Surrogate-model predictions

When P6/mmm MgB₂(101̄1)/F4̄3m TaRuSb(110) is calculated with ML-r2SCAN+rVV10 (remark: this method failed a lab check: work of separation), the work of separation is 2.67 J/m².
We ran ML-r2SCAN+rVV10 on Pnma SrRuO₃(010)/Pm3̄m KMgF₃(100) (remark: this method failed a lab check: work of separation) and found that its work of separation is 1.94 J/m².
We ran ML-r2SCAN+rVV10 on P4/mmm NbIr(101)/C2/m NbSb₂(101̄) and found that its work of separation is 2.58 J/m².
When Bi(0001) in contact with FeB-structured TiSi(001) is calculated with ML-r2SCAN+rVV10 (remark: this method has passed no lab check, and failed one on pairs that react), the work of separation is 0.95 J/m².
When Fm3̄m CaS(100)/P4/nmm SrTiN₂(001) is calculated with ML-r2SCAN+rVV10, the work of separation is 1.31 J/m².
We ran ML-r2SCAN+rVV10 on Pbcn V₂C(010)/P4₂/mnm MgTa₂O₆(101) (remark: this method failed a lab check: work of separation) and found that its work of separation is 2.05 J/m².
When P6₃/mmc Mg(0001)/F4̄3m GaAs(110) is calculated with ML-r2SCAN+rVV10 (remark: this method failed a lab check: work of separation), the work of separation is 1.11 J/m².
When Cu(111) in contact with TiO₂(001) (brookite type) is calculated with ML-r2SCAN+rVV10 (remark: this method failed a lab check: a work of adhesion's change between two substrates), the work of separation is 1.12 J/m².
When Fd3̄m YRh₂(110)/Pnma TiSi(001) is calculated with ML-r2SCAN+rVV10, the work of separation is 3.71 J/m².
When P6₃/mmc MnSb(101̄0)/P6̄m2 MoC(101̄0) is calculated with ML-r2SCAN+rVV10, the work of separation is 2.46 J/m².
We ran ML-r2SCAN+rVV10 on P6₃/mmc InGaO₃(112̄0)/Pm3̄m CsCl(110) and found that its work of separation is 0.65 J/m².
We ran ML-r2SCAN+rVV10 on I4/mmm MoSi₂(001)/Fm3̄m YSb(100) and found that its work of separation is 1.53 J/m².
When Pm3̄n Nb₃Te(110)/Fm3̄m NdN(100) is calculated with ML-r2SCAN+rVV10 (remark: this method failed a lab check: work of separation), the work of separation is 2.49 J/m².
When Pm-3m FeNi3(111) on F-43m BN(111)A is calculated with ML-r2SCAN+rVV10 (remark: this method failed a lab check: work of separation), the work of separation is 3.84 J/m².
When P63/mmc Cr2AlC(0001) on Im-3m W(111) is calculated with ML-r2SCAN+rVV10, the work of separation is 4.93 J/m².
When Cmc2₁ WP₂(021)/Fm3̄m Co(111) is calculated with ML-r2SCAN+rVV10, the work of separation is 3.2 J/m².